| formula | symmetry | case | theory | diffusion energy barrier [eV] |
|---|---|---|---|---|
| IrMoSe4 | P-6m2 | Se migration by the interstitial mechanism, path: the easiest | ML-r²SCAN+rVV10 on a learned potential's paths | 0.38 |
| Ba4 C4 Cs8 F2 Mg1 | P21/c | fluorine vacancy (V_F) diffusion, ion charge: -1, path: the easiest | ML-r²SCAN on a learned potential's paths | 1.41 |
| Ir1 Mg1 Pd2 | P21/c | magnesium vacancy (V_Mg) diffusion, path: the easiest | ML-r²SCAN on a learned potential's paths | 1.37 |
| Cd1 Ta3 | C2/m | tantalum diffusing interstitially, path: the easiest | ML-r²SCAN on a learned potential's paths | 0.32 |
| B1 O7 V1 Zn3 | Cm | zinc vacancy (Vac_Zn) diffusion, ion charge: 2, path: the easiest | ML-HSE06 on a learned potential's paths | 0.74 |
| Er1 Pt1 | Pnma | platinum vacancy (V_Pt) diffusion, path: the easiest | ML-r²SCAN on a learned potential's paths | 1.51 |
| NiV2O6 | P-1 | Ni migration by the vacancy mechanism, charge: 2, path: the easiest | ML-r²SCAN on a learned potential's paths | 1.45 |
| Sc2MgAl9 | P-6m2 | Al migration by the vacancy mechanism, path: the easiest | ML-r²SCAN on a learned potential's paths | 0.62 |
| Ge2 In1 | I4/mcm | germanium diffusing interstitially, path: the easiest | ML-r²SCAN on a learned potential's paths | 0.13 |
| Au1 Pd1 Se2 | R-3m | selenium diffusing interstitially, path: the easiest | ML-HSE06 on a learned potential's paths | 0.39 |
| cesium calcium phosphate | P21/m | phosphorus vacancy (V_P) diffusion, ion charge: 3, path: the easiest | ML-r²SCAN on a learned potential's paths | 1.65 |
| boron monosulfide | R-3 | boron vacancy (V_B) diffusion, ion charge: 2, path: the easiest | ML-r²SCAN on a learned potential's paths | 1.59 |
| C4H6O2S4 | I-4 | carbon diffusing interstitially, ion charge: 4, path: the easiest | ML-r²SCAN on a learned potential's paths | 0.60 |
| Be2 Cr1 S6 Ta1 | P42/nnm | sulfur vacancy (V_S) diffusion, ion charge: -2, path: the easiest | ML-r²SCAN on a learned potential's paths | 1.41 |
| Ga2Se3 | P61 | Se migration by the interstitial mechanism, path: the easiest | ML-r²SCAN+rVV10 on a learned potential's paths | 0.34 |
| MgSnP2 | I-42d | Mg migration by the interstitial mechanism, charge: 2, path: the easiest | ML-r²SCAN+rVV10 on a learned potential's paths | 0.79 |
| Mg4SeTe3 | P-43m | Mg migration by the interstitial mechanism, charge: 2, path: the easiest | ML-r²SCAN on a learned potential's paths | 0.76 |
| Sc2 Sn1 | Pnma | tin vacancy (V_Sn) diffusion, path: the easiest | ML-r²SCAN on a learned potential's paths | 1.47 |
| triarsenic acid | P-1 | hydrogen vacancy (V_H) diffusion, ion charge: 2, path: the easiest | ML-r²SCAN on a learned potential's paths | 0.92 |
| bixbyite gadolinia | - | oxygen vacancy (V_O) diffusion, ion charge: -2, path: the easiest | ML-HSE06 on a learned potential's paths | 0.89 |
| P7 Sr12 Y2 | P-6 | phosphorus vacancy (V_P) diffusion, path: the easiest | ML-r²SCAN on a learned potential's paths | 1.80 |
| Be1 Te4 Zn3 | P-43m | zinc diffusing interstitially, ion charge: 2, path: the easiest | ML-r²SCAN on a learned potential's paths | 0.38 |
| Cu2 Ga1 In1 Se4 | I-42m | copper diffusing interstitially, ion charge: 1, path: the easiest | ML-r²SCAN+rVV10 on a learned potential's paths | 0.15 |
| Ga4 Ge1 S7 | Pc | germanium vacancy (V_Ge) diffusion, ion charge: 1, path: the easiest | ML-r²SCAN on a learned potential's paths | 1.40 |